Calculated results with some random noise added

formula; case; theory; pair binding energy (Ga_Si(-1) + N_O(-1) → Ga_Si–N_O(-2)) [eV]
low quartz (SiO2); first-neighbour pair formed by the N-on-O substitution and the Ga-on-Si substitution; approximate HSE06; -1.28